# Values estimated by a neural network for materials that may not exist (not calculations)

RhSc2Ge2 [C2/m] was studied in ML-r2SCAN meta-GGA, where its bulk modulus K equals 121 GPa.

La4AlN2 [Cmcm] was studied in ML-DFT (PBEsol), where its formation energy equals -0.92 eV/atom.

Bi6Te2Se6S [P2_1] was studied in ML-r2SCAN meta-GGA, where its high-frequency dielectric constant equals 16.4.

Within ML-r2SCAN meta-GGA, InSc2N [P6_3/mmc] is found to have a G-modulus of 76 GPa.

Within ML-HSE06 hybrid DFT, Sn3Mg2Li6BaF24 [P-1] is found to have a predicted bandgap of 7.69 eV.

Within ML-r2SCAN meta-GGA, the (101) surface of NbTi3Al2TlSe13 [P2_1/m] is found to have an ionization potential (IP) of 5.38 eV.

Within ML-HSE06+D3, a neutral selenium vacancy (V_Se) in Ni2RbK6H6Se6 [P-1] (Se-rich regime) is found to have a defect formation energy of 1.50 eV.

Within ML-r2SCAN meta-GGA, amorphous Si55Sc20Ta16Mg9 oxynitride with 23% N (remark: a learned potential made the glass) is found to have a predicted electronic band gap taking tail states into account of 3.06 eV.

HfSe3(101) deposited on HoS(100) was studied in ML-r2SCAN+rVV10 (remark: this method failed a lab check), where its work of separation equals 1.61 J/m2.

Within ML-r2SCAN meta-GGA, Au4MnSc4Ca2 [Imm2] is found to have a bulk modulus K of 72 GPa.

Within ML-r2SCAN+rVV10, the Ir(100)/single-layer ZrS2 junction is found to have a rigid work of separation of 2.34 J/m2.

Within ML-r2SCAN+rVV10, Pnma PtSi(100) on I4122 CdAs2(100) (remark: this method failed a lab check) is found to have a work of separation of 1.53 J/m2.

amorphous Si74Zr15N7P4 oxide was studied in ML-r2SCAN with HSE06's shift (remark: a learned potential made the glass; this method failed a lab check), where its predicted optical gap E_opt from Tauc extrapolation equals 5.78 eV.

Within ML-r2SCAN meta-GGA, the (001) surface of YSc12Si3Ni6Ru2 [Pmm2] is found to have an electron work function of 2.90 eV.

Fe(SeO3)F [P21] (at 300 K) was studied in ML-r2SCAN meta-GGA, where its phonon thermal conductivity of the isotopically pure crystal equals 3.9 W/m·K.

In9Ni2Sr [P6/mmm] was studied in ML-r2SCAN meta-GGA, where its formation energy equals -0.20 eV/atom.

Nb3Sc2Yb6SiO18 [C2/c] was studied in ML-HSEsol, where its predicted bandgap equals 0.57 eV.

A rubidium vacancy (V_Rb) in MgRb2GeSe4 [I-42m] was studied in ML-DD-RSH-CAM (remark: further charges may be stable), where its (0/1-) acceptor level above the valence band equals 0.83 eV.

A dilute Cl solute in Sb [R-3m] was studied in ML-r2SCAN+rVV10, where its solution energy referenced to the solute's elemental chemical potential equals -0.11 eV.

BiB2Sb3O3F12 [Amm2] was studied in ML-r2SCAN+rVV10, where its conduction-band effective mass equals 1.33 mₑ.

Within ML-r2SCAN+rVV10, SnSrAs2 [P2_1/c] (at 300 kelvin) is found to have a phonon thermal conductivity of the isotopically pure crystal of 1.38 W/m·K.

Within ML-r2SCAN meta-GGA, the YZn3/AlN(0001) metal-semiconductor junction is found to have an interfacial energy γ of 1.54 J/m2.

Within ML-r2SCAN meta-GGA, the (110) surface of NpAgLuSe4 [P4_122] is found to have an ionization potential (IP) of 5.51 eV.

Within ML-r2SCAN meta-GGA, ZrRuPt2 [P4/mmm] is found to have an intraband plasma frequency of 5.24 eV.